Estimates for ideal, clean interfaces

Cmcm ScGe(010) on Im-3m Nb(110)
functional: estimated r2SCAN+rVV10
ideal work of separation (W_sep): 2.7 J/m2

Fm-3m NdSe(100) on Pm-3m ScAl3(100)
functional: estimated r2SCAN+rVV10
ideal work of separation (W_sep): 1.9 J/m2

cubic LaRu2(110)/C15 YPt2(110) interface
functional: estimated r2SCAN+rVV10
ideal work of separation (W_sep): 3.9 J/m2

monoclinic Nb2Se(001)/MAX-phase Ti2GaN(10-11) interface
functional: estimated r2SCAN+rVV10
ideal work of separation (W_sep): 1.6 J/m2

hexagonal Ta2GaC(0001)/hexagonal Nd(0001) interface
functional: estimated r2SCAN+rVV10
ideal work of separation (W_sep): 3.3 J/m2

MAX-phase Zr2InN(10-10)/hexagonal TaSi2(10-10) interface
functional: estimated r2SCAN+rVV10
ideal work of separation (W_sep): 2.8 J/m2

orthorhombic Fe3C(010)/cementite-type Cr3C(001) interface
functional: estimated r2SCAN+rVV10
ideal work of separation (W_sep): 5.3 J/m2

fluorite-type NiSi2(110)/cubic Bi4Si3O12(110) interface
functional: estimated r2SCAN+rVV10
remark: this method failed a lab check: work of separation
ideal work of separation (W_sep): 0.8 J/m2

cubic LiZn(110)/anti-ThCr2Si2-type Gd2BiO2(103) interface
functional: estimated r2SCAN+rVV10
ideal work of separation (W_sep): 1.2 J/m2

I41/amd Sn(110) on Fddd RuGa2(001)
functional: estimated r2SCAN+rVV10
remark: this method failed a lab check: work of separation
ideal work of separation (W_sep): 2.1 J/m2

P63/mmc Nb4AlC3(0001) on P63/mmc WSe2(0001)
functional: estimated r2SCAN+rVV10
remark: this method failed a lab check: work of separation
ideal work of separation (W_sep): 1.2 J/m2

fluorite-type NiSi2(110)/B2 TiTc(110) interface
functional: estimated r2SCAN+rVV10
ideal work of separation (W_sep): 4.2 J/m2